Zn<sub>5</sub>Zr<sub>3</sub> (space group P4/mmm, tetragonal) was studied in ML-r²SCAN, where its predicted band gap equals 0.00 eV. B<sub>2</sub>Sn<sub>3</sub>W (space group Cmmm, orthorhombic) was studied in ML-PBEsol, where its predicted band gap equals 0.00 eV.